Properties predicted by machine learning for materials that may not exist.

Crystal  Symmetry  Theory  Remark  Result
a-Zr0.81Nb0.19OxNy (N/(N+O) = 0.12)  -  ML-r2SCAN+rVV10  a learned potential made the glass  material density 5.44 g/cm^3
Cs2Cl  P-3m1  ML-PBEsol  -  room-temperature resistivity 21.8 μΩ·cm